Surrogate-model predictions

We ran estimated hybrid DFT (HSE06) on Sn on Si's site next to Ti on Si's site in beta-Si3N4 in P63/m and found that its Eb (n-type limit, EF = Ec, positive = bound) is -0.96 eV.

We ran ML-predicted hybrid DFT (HSE06) on Mg_{Zr}–Nb_{Zr} in m-O2Zr and found that its Eb (Mg_{Zr}^{2-} + Nb_{Zr}^{1+} -> (Mg_{Zr}-Nb_{Zr})^{1-}, positive = bound) is 0.55 eV.

When Cu_{Mg}–O_{Mg} in rocksalt MgO is calculated with ML-estimated hybrid DFT (HSE06), the Eb (neutral defects, positive = bound) is 0.93 eV.

We ran surrogate hybrid DFT (HSE06) on O_{Si}–F_{i} in beta-CSi and found that its Eb (O_{Si}^{2+} + F_{i}^{1-} -> (O_{Si}-F_{i})^{1+}, positive = bound) is 3.5 eV.

When B_{La}–Mn_{i} in A-La2O3 is calculated with estimated hybrid DFT (HSE06), the Eb (n-type limit, EF = Ec, positive = bound) is 1.33 eV.

We ran surrogate hybrid DFT (HSE06) on Cu_{Hf}–H_{i} in monoclinic ordered Hf0.5Zr0.5O2 in Pc, #7 (alloy in an ordered configuration) and found that its Eb (Cu_{Hf}^{1-} + H_{i}^{1+} -> (Cu_{Hf}-H_{i})^{0}, positive = bound) is 0.92 eV.

We ran surrogate hybrid DFT (HSE06) on W_{Hf}–Ni_{i} in o-HfO2 in Pca21, #29 and found that its Eb (Fermi level at the host's own trapped hole's level, positive = bound) is -1.72 eV.

We ran ML-estimated hybrid DFT (HSE06) on Sr_{In}–v_{P} in ZB InP and found that its Eb (Sr_{In}^{1-} + v_{P}^{1+} -> (Sr_{In}-v_{P})^{0}, positive = bound) is 1.06 eV.

When Ca_{In}–Ca_{In} in bixbyite In2O3 in Ia-3, #206 is calculated with estimated hybrid DFT (HSE06), the Eb (Ca_{In}^{0} + Ca_{In}^{0} -> (Ca_{In}-Ca_{In})^{0}, positive = bound) is 0.9 eV.

When F_{O}–C_{i} in cubic O3Sc2 in Ia-3, #206 is calculated with ML-estimated hybrid DFT (HSE06), the Eb (F_{O}^{0} + C_{i}^{2-} -> (F_{O}-C_{i})^{2-}, positive = bound) is 1.17 eV.

We ran ML-estimated hybrid DFT (HSE06) on Ag on Si's site next to In on Si's site in diamond cubic Si in Fd-3m and found that its Eb (n-type limit, EF = Ec, positive = bound) is 0.49 eV.

When Mg_{B}–Sc_{B} in cubic BN in F-43m, #216 is calculated with estimated hybrid DFT (HSE06), the Eb (Mg_{B}^{1+} + Sc_{B}^{0} -> (Mg_{B}-Sc_{B})^{1+}, positive = bound) is 0.79 eV.

We ran surrogate hybrid DFT (HSE06) on C_{Sb}–W_{Ga} in zincblende GaSb and found that its Eb (EF = Ev + Eg/2, positive = bound) is 0.4 eV.

We ran estimated hybrid DFT (HSE06) on Na_{Cu}–Si_{O} in cuprite (Cu2O) and found that its Eb (neutral defects, positive = bound) is -0.36 eV.

When a vacancy of Ga next to interstitial Mn in β-Ga2O3 in C2/m is calculated with estimated hybrid DFT (HSE06), the Eb (neutral defects, positive = bound) is 7.39 eV.

When a defect pair of a Mg substitutional on Si and the vanadium interstitial in quartz (O2Si) in P3221, #154 is calculated with ML-hybrid DFT (HSE06), the Eb (p-type limit, EF = Ev, positive = bound) is 1.63 eV.

When Se on O's site next to interstitial H in InGaZnO4 in P2/m (an ordered alloy) is calculated with ML-predicted hybrid DFT (HSE06), the Eb (Se_{O}^{2+} + H_{i}^{1+} -> (Se_{O}-H_{i})^{3+}, positive = bound) is -0.49 eV.

When Al_{Mo}–Te_{S} in 2H-MoS2 is calculated with ML-estimated hybrid DFT (HSE06), the Eb (EF = Ev + Eg/2, positive = bound) is 0.3 eV.

We ran ML-estimated hybrid DFT (HSE06) on N_{O}–Cr_{i} in alpha-OSn in P4/nmm, #129 and found that its Eb (N_{O}^{1-} + Cr_{i}^{3+} -> (N_{O}-Cr_{i})^{2+}, positive = bound) is 1.14 eV.

We ran ML-hybrid DFT (HSE06) on Mo_{Si}–Y_{Si} in tetragonal O4SiZr in I41/amd, #141 and found that its Eb (Mo_{Si}^{1-} + Y_{Si}^{1-} -> (Mo_{Si}-Y_{Si})^{2-}, positive = bound) is -0.16 eV.

We ran estimated hybrid DFT (HSE06) on Sb_{Al}–Te_{O} in α-Al2O3 and found that its Eb (neutral defects, positive = bound) is 0.84 eV.

When Ca on Zn's site next to Y on Zn's site in zinc-blende ZnS in F-43m is calculated with ML-hybrid DFT (HSE06), the Eb (p-type limit, EF = Ev, positive = bound) is 0.04 eV.

When Al_{Zn}–Ni_{i} in zincite (OZn) is calculated with ML-estimated hybrid DFT (HSE06), the Eb (Al_{Zn}^{1+} + Ni_{i}^{2+} -> (Al_{Zn}-Ni_{i})^{3+}, positive = bound) is -1.28 eV.

We ran surrogate hybrid DFT (HSE06) on Cd_{Al}–Ga_{N} in wurtzite AlN in P63mc, #186 and found that its Eb (Cd_{Al}^{0} + Ga_{N}^{3+} -> (Cd_{Al}-Ga_{N})^{3+}, positive = bound) is 3.46 eV.

We ran ML-hybrid DFT (HSE06) on Be on Ga's site next to Ca on Ga's site in zinc-blende GaAs in F-43m and found that its Eb (Be_{Ga}^{1-} + Ca_{Ga}^{1-} + h⁺ -> (Be_{Ga}-Ca_{Ga})^{1-}, positive = bound) is 0.1 eV.

When F_{i}–Na_{i} in diamond-cubic Ge is calculated with ML-predicted hybrid DFT (HSE06), the Eb (F_{i}^{1-} + Na_{i}^{1+} -> (F_{i}-Na_{i})^{0}, positive = bound) is 0.53 eV.

When Sn on W's site next to interstitial Cl in 2H-WS2 in P63/mmc is calculated with ML-predicted hybrid DFT (HSE06), the Eb (Sn_{W}^{2-} + Cl_{i}^{1+} -> (Sn_{W}-Cl_{i})^{1-}, positive = bound) is 1.41 eV.

When Sc_{Ga}–K_{i} in wurtzite GaN in P63mc, #186 is calculated with ML-estimated hybrid DFT (HSE06), the Eb (EF = Ev + Eg/2, positive = bound) is 0.15 eV.

When Cu_{i}–Na_{i} in diamond (C) is calculated with surrogate hybrid DFT (HSE06), the Eb (neutral defects, positive = bound) is 3.01 eV.

We ran ML-hybrid DFT (HSE06) on Zn_{Ge}–v_{Ge} in zincblende Si0.5Ge0.5 (alloy in an ordered configuration) and found that its Eb (Zn_{Ge}^{2-} + v_{Ge}^{1-} -> (Zn_{Ge}-v_{Ge})^{3-}, positive = bound) is 0.06 eV.

When S_{O}–v_{O} in rutile O2Sn is calculated with ML-hybrid DFT (HSE06), the Eb (n-type limit, EF = Ec, positive = bound) is 0.32 eV.